Estimates for ideal, clean interfaces

Crystal, Method, Remark, W_sep [J/m^2]
Ta3Al2C(100) on a KHgF3(100) substrate, ML-estimated r²SCAN+rVV10, this method failed a lab check: work of separation, 4.2